At the ML-r2SCAN shifted to the HSE06 gap level, monoclinic GaLiO5Te [C2/c, no. 15] shows a birefringence value (Δn) at λ = 589 nm of 0.035.